amorphous Ge15As22Se63 (at.%) was studied in ML-r²SCAN+rVV10 (remark: a learned potential made the glass), where its Young's modulus of elasticity equals 14.5 GPa. amorphous (BaO)0.63(SiO2)0.37 was studied in ML-r²SCAN+rVV10 (remark: a learned potential made the glass), where its Young's modulus of elasticity equals 48.3 GPa. amorphous Ca83Nb7Ge10 (at.%) was studied in ML-r²SCAN (remark: a learned potential made the glass; the modulus is about 15% above a fully relaxed glass's), where its Young's modulus of elasticity equals 20.7 GPa. Within ML-r²SCAN+rVV10, amorphous SiO2–TeO2 (81 mol% SiO2, 19 mol% TeO2) (remark: a learned potential made the glass) is found to have a Young's modulus of elasticity of 59 GPa.